Estimates, from a fitted model

Table. ML-estimated Debye temperature [K].
H₂₀In₂K₄Sr | 278
GeHfZr | 332
PrGa₂Pt₁.₈Au₀.₂ | 206
InLaMg | 258
AgLuO₈W₂ | 289
Ag₂CdNd₂ | 176
O₇Tb₃Te | 430
CrIr₂RhSm₆ | 175
CrGeIr | 316
Co₂KP₂ | 342
LuTiVZr | 227
Ce3Te4S2 | 214
Fe₀.₉Pd₀.₁ | 398
As₈Ca₃Co₆La₂ | 315
O₉Rh₂Sr₃Ti | 404
AsMg [Pbca] | 322
V₀.₃₃Ta₀.₆₇ | 259
CaCo₂Sn₂ [I4/mmm] | 286
Mo₄N₂Te₈ [R3̄] | 172
TbCo2P2H [I4/mmm] | 440
B₂CCo₂Lu | 423
EuRh₄Sb₁₂ [Im3̄] | 244
Co₂In₉Rb | 199
Au₂La₁₀Ni₃O₂₄Sr₃ | 352
Cu5P8 | 384
BaPrAg2Ge3Ir | 242
Zr6Sb0.75P0.25Ga2 | 316
PbPd₂Ti | 176
As₁₂EuRu₄ | 337
PSiTi | 659
CaRh₃Si₂ | 462
Ti2AlC0.94N0.06 [P63/mmc] | 716